Estimates, from a fitted model

# ML-estimated bandgap [eV]; ML-estimated characteristic Debye temperature [K]
NaSrTe3Sb: 1.07 168
Cd2IN3: 2.56 204
Mn0.8Fe0.2Al2O4: 4.25 705
NbTl3Se4: 1.73 118
Na2Cd3Sn2S8: 2.50 205
SnCu2Zn16Se6S13: 2.25 300
Rb2AsAuS4 [P21/m]: 2.02 159
monoclinic VErBr5O16 [P2_1/c]: 3.32 254